Wherever a method is named below, the value is a machine-learned estimate of what it would give, not a calculation or measurement. Some random noise has been added.

The estimated r2SCAN+rVV10 number for the work of separation of Cd(0001) on lithium niobate-type LiTaO3(11-20) with N at 3.7 atoms per nm² where the two meet (remark: this method failed a lab check: a work of adhesion's change between two substrates) is about 0.38 J/m².
For a film of Mo(110) on TaN-ended ε-Fe2N-type Ta2N(10-11) with 5.6 atoms of N per square nanometre at the interface (remark: this method has passed no lab check, and failed one on pairs that react), estimated r2SCAN+rVV10 gives the relaxed work of separation (cost per unit area of detaching the film, with the impurity on the more favourable face) as 3.2 J/m2.
The estimated r2SCAN value of the relaxed work of separation (cost per unit area of detaching the film, with the impurity on the more favourable face) for In(101) on rock salt-type ZrC(001) with 7.2 S atoms per square nanometre trapped beneath the film (remark: not checked against measurements) is 0.1 J/m2.
The estimated r2SCAN+rVV10 functional places the work of separation (relaxed separated slabs minus the joined interface, per unit area, with the impurity on its preferred side) for In(101) deposited over 13.5 atoms/nm² of B on SrO(001) (rock salt structure) (remark: this method failed a lab check: a work of adhesion's change between two substrates) at 1.4 J/m2.
The entry for BaWO4(001) (scheelite structure) covered first with 1 ML of C and then with Rh(001) (remark: this method failed a lab check: a work of adhesion's change between two substrates) records the estimated r2SCAN+rVV10 work of separation (relaxed, with the impurity staying on whichever surface gives the lower energy) as 0.4 J/m².
Question: For the NiAl(110)/NiSi2(110) (fluorite structure) interface with 0.50 ML of Cr (remark: not checked against measurements), what is the relaxed work of separation (cost per unit area of detaching the film, with the impurity on the more favourable face) in estimated r2SCAN? Answer: 2.3 J/m2.
The estimated r2SCAN functional places the film-substrate work of separation (including relaxation, with the impurity remaining on the surface where it is more stable) for Cu(111) on Ta-ended tungsten carbide-type TaN(0001) with 7.7e14 B atoms per square centimetre trapped beneath the film (remark: not checked against measurements) at 3.7 J/m².
Estimated r2SCAN relaxed adhesion energy (work per area to split the interface, minimized over which surface keeps the impurity) for an interface holding 2.6 O atoms per square nanometre between Au(001) and HfSiO4(100) (zircon structure) (remark: not checked against measurements): 0.95 J/m².
